Approximate values from a learned model (not calculations)

Formula & Symmetry & System & Theory & WF [eV] \\
\hline
AuSb$_3$(0001) slab & P$\bar{3}$ & - & ML-r²SCAN & 4.5 \\
Fe3Zn2Al & Cmmm & (131) surface & ML-r²SCAN & 4.7 \\
Sr$_3$Au$_4$Zn$_2$(40$\bar{1}$) slab & C2/m & - & ML-r²SCAN & 3.0 \\
Y$_2$CuAl$_3$(131) slab & Fmmm & - & ML-r²SCAN+rVV10 & 3.7 \\
Ca7Au3 & C2/m & (11-2) surface & ML-r²SCAN & 2.9 \\
Sc$_6$TaIr$_7$(0001) slab & R$\bar{3}$ & - & ML-r²SCAN & 3.7 \\
CaFeRhP2 & I-4m2 & (103) surface & ML-GGA-PBEsol & 3.9 \\
Ru$_2$Ni(131) slab & Cmcm & - & ML-r²SCAN & 5.0 \\
V$_4$C$_5$(112) slab & Pmmm & - & ML-r²SCAN & 4.6 \\
Co$_3$Sn$_2$Sb(10$\bar{1}$0) slab & P6$_3$/mmc & - & ML-r²SCAN & 4.5 \\
ScRh$_4$Al$_2$(101) slab & Pnma & - & ML-r²SCAN & 4.3 \\
Sr$_3$AgRu(101) slab & P2$_1$/m & - & ML-r²SCAN & 2.5 \\
LaAuGa(0001) slab & P$\bar{6}$m2 & - & ML-r²SCAN & 2.1 \\
ZrSc$_6$Si$_2$Mo(0001) slab & P6$_3$/mmc & - & ML-GGA-PBEsol & 3.1 \\
Ir$_3$Zr(211) slab & I4/mmm & - & ML-r²SCAN & 4.4 \\
Mg$_2$Cu$_2$Ni$_3$Pd$_5$(001) slab & P4/mmm & - & ML-r²SCAN & 4.6 \\